Predictions of a model fitted to DFT (not calculations):

[ML-r²SCAN+rVV10] C10H12N2O10Sr2 (P2_1/c, No. 14): predicted least direct gap = 3.81 eV
[ML-HSE06] BaLa2O4 (Pbam, No. 55): predicted least direct gap = 4.54 eV
[ML-r²SCAN+rVV10] Si3As4Pb3Au2Se12 (Pm): predicted least direct gap = 1.16 eV
[ML-HSE06] BeHg3Se4 (P-43m, No. 215): predicted least direct gap = 0.81 eV
[ML-r²SCAN+U] FeO8Sm4 (Cmmm, No. 65) (remark: 4f levels left out): predicted least direct gap = 1.56 eV
[ML-HSE06] BaBr12CaGa2Hf (P312, No. 149): predicted least direct gap = 2.95 eV
[ML-HSE06] KICl2 (potassium dichloroiodate) (C2/m, No. 12): predicted least direct gap = 3.25 eV
[ML-HSE06] Gd6Y3BeI18 (R-3): predicted least direct gap = 0.66 eV